Rough figures, taken from calculations and perturbed at random

* monoclinic hafnia [P2_1/c], substitutional S impurity at the O site complexed with a substitutional Sc impurity at the Hf site (S_O–Sc_Hf): approximate hybrid DFT (HSE06) (remark: a level of S_O–Sc_Hf may be missing) (+1/-1) charge transition level above the VBM 2.11 eV
* diamond cubic silicon [Fd-3m], C substitutional complexed with a Sb substitutional (C_Si–Sb_Si): approximate hybrid DFT (HSE06) (+1/0) charge transition level above the VBM 0.77 eV
* 4H-silicon carbide, substitutional F impurity at the C site complexed with a missing Si atom (F_C–v_Si): approximate hybrid DFT (HSE06) (+2/+1) charge transition level above the VBM 0.81 eV
* boron nitride [F-43m], missing N atom (v_N): approximate hybrid DFT (HSE06) (remark: v_N can rearrange into a lower defect) (+3/+2) charge transition level above the VBM 0.13 eV